Estimates from a network trained on simulations for possibly hypothetical materials.

With ML-DFT-r2SCAN, we obtain for the CaAu₅/ZnSe(110) metal-semiconductor junction a γ_int of 0.0 J/m².
Calculations on Cu₃Au(111)/Si₂N₂O(110) (sinoite type) with ML-r2SCAN+rVV10 (remark: this method failed a lab check) yield a reversible work per unit area to separate the interface into two free surfaces of 1.5 J/m².
With ML-DFT-r2SCAN, we obtain for amorphous Si67Mg33 oxide (remark: a learned potential made the glass) a predicted gap with tail states of 4.4 eV.
With ML-r2SCAN+rVV10 with HSE06 band edges, we obtain for the point defect Ta_Mo in MoW₇Se₁₆ in No. 187 (remark: further charges may be stable) a (0/+) thermodynamic transition level above the valence band edge of 0.0 eV.